ML-rev-vdW-DF2 predicts that VBO4 (I41/amd) has a heat of formation of -2.40 eV/atom.
ML-HSEsol predicts that Zn30OTe23Se6 (P1) has a heat of formation of -0.61 eV/atom.